hexagonal SrGaLa (space group P6_3/mmc, hexagonal), Sr_Ga–Ga_Sr double antisite, charge: 0 by ML-r2SCAN meta-GGA → energy cost of swapping two nearby atoms 2.59 eV
triclinic MoSe3 (molybdenum triselenide) (space group P-1, triclinic), oxygen substitutional on selenium by ML-r2SCAN+rVV10 with HSE06 band edges (remark: further charges may be stable) → trap level E_t − E_v (-/0) 0.92 eV